These calculated values have been blurred a little, so none is exact.

As for W3Pt deposited on amorphous SiO2 (remark: a learned potential made the glass), the work of separation with slabs frozen at the interface geometry with approximate DFT (r2SCAN) comes out at 1.02 J/m2.
Q: What is the approximate r²SCAN+rVV10 unrelaxed interfacial cleavage energy for ML GeS contacted by Bi(01-12)? A: 0.0 J/m2.
According to approximate DFT (r2SCAN), the work of separation with slabs frozen at the interface geometry for IrNi on amorphous ZrO2 (remark: a learned potential made the glass) equals about 2.17 J/m2.
We report the approximate DFT (r2SCAN) work of separation with slabs frozen at the interface geometry for Ir3Ta deposited on amorphous ZrO2 (remark: a learned potential made the glass) as about 2.38 J/m2.
Checked the approximate DFT (r2SCAN) work of separation with slabs frozen at the interface geometry for crystalline Ta3Hf on amorphous HfO2 with 4.5 O/nm² between them (remark: a learned potential made the glass) and got 2.7 J/m2.
The entry for monolayer MoTe2 on Ru(0001) records the approximate r²SCAN+rVV10 unrelaxed interfacial cleavage energy as 1.5 J/m2.
For ML HfS2 contacted by ZrN(100), the approximate r²SCAN+rVV10 unrelaxed interfacial cleavage energy is about 1.08 J/m2.
Based on approximate r²SCAN+rVV10, the unrelaxed interfacial cleavage energy for ML Bi2Se3 contacted by Ti(0001) (remark: the sheet didn't stay whole) is estimated at 5.22 J/m2.
In this work, the unrelaxed interfacial cleavage energy for monolayer GaTe on Al(110) at the approximate r²SCAN+rVV10 level is about 0.99 J/m2.
Method: approximate DFT (r2SCAN); property: work of separation with slabs frozen at the interface geometry; structure: crystalline MoAlC2 deposited on amorphous HfO2, with 2 interfacial O atoms per nm² (remark: a learned potential made the glass); value: 3.47 J/m2.
